Estimated by a model fitted to DFT

[ML-HSE06] Hf0.5Zr0.5O2 in hafnia's polar orthorhombic form, with Hf and Zr in alternate (001) planes, Cd at a site normally held by Zr adjacent to Ge on the Zr sublattice: pair binding energy at total charge 0 = 0.6 eV